Estimates for ideal, clean interfaces

RuAl (100) (Pm-3m)/Ag3AsS3 (11-20) (R3c) junction by ML-r2SCAN+rVV10 (remark: this method failed a lab check: work of separation) → work of separation 3.09 J/m²
ZrNi3 (10-10) (P6_3/mmc)/VN (100) (Fm-3m) junction by ML-r2SCAN+rVV10 → work of separation 2.82 J/m²
P63/mmc Ru(0001) on C2/m CoGe(110) by ML-r2SCAN+rVV10 → work of separation 4.32 J/m²
ZrTe (10-11) (P-6m2)/TaB (111) (Cmcm) junction by ML-r2SCAN+rVV10 → work of separation 3.28 J/m²
BaWO4 (001) with a Sn (100) overlayer by ML-r2SCAN+rVV10 (remark: this method failed a lab check: a work of adhesion's change between two substrates) → work of separation 0.33 J/m²
Nb3Te (100) (Pm-3n)/RuAl (100) (Pm-3m) junction by ML-r2SCAN+rVV10 → work of separation 5.25 J/m²
IrO2 (100) (P4_2/mnm)/Ba3W2O9 (01-12) (R-3c) junction by ML-r2SCAN+rVV10 (remark: this method failed a lab check: work of separation) → work of separation 0.94 J/m²
Mo2C (111) (Pbcn)/TiSe2 (0001) (P-3m1) junction by ML-r2SCAN+rVV10 → work of separation 1.99 J/m²
NbIr3 (100) (Pm-3m)/Cd (0001) (P6_3/mmc) junction by ML-r2SCAN+rVV10 → work of separation 3.23 J/m²
Fm-3m Cu(111) on Fm-3m RbI(100) by ML-r2SCAN+rVV10 (remark: this method failed a lab check: work of separation) → work of separation 0.4 J/m²
Ta2Ni (101) (I4/mcm)/Cr3C (001) (Pnma) junction by ML-r2SCAN+rVV10 → work of separation 5.56 J/m²
SnTe (110) (Fm-3m)/DyNiSb (110) (F-43m) junction by ML-r2SCAN+rVV10 → work of separation 1.55 J/m²